A fitted model's guesses for possibly hypothetical materials

[ML-DFT-r2SCAN] orthorhombic Ba2Zn3Ge (space group Fmmm, no. 69): plasmonic quality −ε1/ε2 at 633 nm = 0.48
[ML-DFT-r2SCAN] orthorhombic HfZrZn3Ir2 (space group Immm, no. 71): plasmonic quality −ε1/ε2 at 633 nm = 0.01
[ML-DFT-r2SCAN] orthorhombic Zr3NbN4 (space group Cmmm, no. 65): plasmonic quality −ε1/ε2 at 633 nm = 3.95
[ML-DFT-r2SCAN] orthorhombic PtAu3Mg8 (space group Fmmm, no. 69): plasmonic quality −ε1/ε2 at 633 nm = 1.48
[ML-DFT-r2SCAN] tetragonal Rh6IrPd (space group P4/mmm, no. 123): plasmonic quality −ε1/ε2 at 633 nm = 1.17
[ML-DFT-r2SCAN] Al3InSn (space group Pmma): plasmonic quality −ε1/ε2 at 633 nm = 1.76
[ML-DFT-r2SCAN] tetragonal Pt2ZnAl3 (space group P4/mmm, no. 123): plasmonic quality −ε1/ε2 at 633 nm = 0.48
[ML-DFT-r2SCAN] hexagonal Pd3Sn2Se2 (space group P-6m2, no. 187): plasmonic quality −ε1/ε2 at 633 nm = 0.07